# Predictions of a model fitted to DFT for possibly hypothetical materials

ML-HSE06+SOC predicts that the interface of Ge0.09375Si0.90625 with Ge0.125Si0.875, coherently strained to (001)-oriented Ge (remark: this method failed a lab check) has a conduction band discontinuity ΔEc (positive if higher in Si0.875Ge0.125) of 0.0 eV. ML-r2SCAN+rVV10 predicts that non-crystalline Al2O3-B2O3-GeO2 (molar ratio 55.4:23.2:21.4) (remark: a learned potential made the glass) has a formation energy of -2.8 eV atom⁻¹. ML-r2SCAN+U gives monoclinic Zn2MnFe3O8 (space group C2/m) a bulk modulus K of 180 GPa. ML-r2SCAN+U predicts that trigonal Al2VO3(10-10) (space group P-3m1) has a surface energy σ of 1.6 J/m^2. ML-HSE06 predicts that monoclinic Sc2VO4 (space group C2/m) has an ion-clamped dielectric constant of 4.5. ML-r2SCAN predicts that tetragonal LaCuIn6(102) (space group P4/mmm) has a work function φ of 4.1 eV. ML-HSE06+SOC gives the interface of In0.125Al0.875As0.375P0.625 with InP, coherently strained to (001)-oriented GaSb (remark: this method failed a lab check) a valence band discontinuity ΔEv (positive if higher in In0.125Al0.875As0.375P0.625) of 0.0 eV. ML-r2SCAN gives orthorhombic W9B (space group Cmmm) an E_form of 0.0 eV atom⁻¹.